1. Cs₂K₃Ti₁₀Bi₅O₃₀ (Pnna): ML-r2SCAN, quasi-harmonic to first order r2SCAN-calculated average linear thermal expansivity at room temperature 8.3 ppm/°C
2. LiP2 (Pa-3): ML-r2SCAN, quasi-harmonic to first order r2SCAN-calculated average linear thermal expansivity at room temperature 25.3 ppm/°C
3. Cs₇Au₅O₂ (Immm): ML-r2SCAN, quasi-harmonic to first order r2SCAN-calculated average linear thermal expansivity at room temperature 28.2 ppm/°C
4. Be₂Zn₃Se₃S₂ (P6₃mc): ML-r2SCAN+rVV10 average linear thermal expansion coefficient at room temperature 7.3 ppm/°C
5. Ti₁₂GaAl₃ (Pmmm): ML-r2SCAN, quasi-harmonic to first order r2SCAN-calculated average linear thermal expansivity at room temperature 8.6 ppm/°C
6. Mg₂CoSi₂ (Ibam): ML-r2SCAN, quasi-harmonic to first order r2SCAN-calculated average linear thermal expansivity at room temperature 12.7 ppm/°C
7. Na₂SiS₃ (Cmc2₁): ML-r2SCAN meta-GGA average linear thermal expansion coefficient at room temperature 22.6 ppm/°C
8. Na₄Sr₄TiMn₃ (P-3m1): ML-r2SCAN, quasi-harmonic to first order r2SCAN-calculated average linear thermal expansivity at room temperature 25.9 ppm/°C
9. Cs₂NaAs₃O₉ (P6₃/m): ML-r2SCAN, quasi-harmonic to first order r2SCAN-calculated average linear thermal expansivity at room temperature 19.4 ppm/°C
10. SrZnSe₂O₈ (P-4): ML-r2SCAN, quasi-harmonic to first order r2SCAN-calculated average linear thermal expansivity at room temperature 13.9 ppm/°C
11. Li₂BeGeSe₄ (I-4): ML-r2SCAN, quasi-harmonic to first order r2SCAN-calculated average linear thermal expansivity at room temperature 11.1 ppm/°C
12. YCoP₂ (Amm2): ML-r2SCAN, quasi-harmonic to first order r2SCAN-calculated average linear thermal expansivity at room temperature 10.3 ppm/°C